# A fitted model's guesses (not calculations)

[ML-HSE06+SOC] In₀.₄₃₇₅Ga₀.₅₆₂₅As₀.₆₂₅P₀.₃₇₅–Al₀.₈₇₅Ga₀.₁₂₅As₀.₅₆₂₅P₀.₄₃₇₅ heterointerface grown on Ge(110) (remark: this method failed a lab check): hole barrier from the first layer into the second = 0.63 eV